Estimates from a network trained on simulations for real and hypothetical materials

[ML-r2SCAN] V₁₆FeBi₁₅O₆₄ (I-4m2, No. 119): strongest infrared line's intensity = 11297 km/mol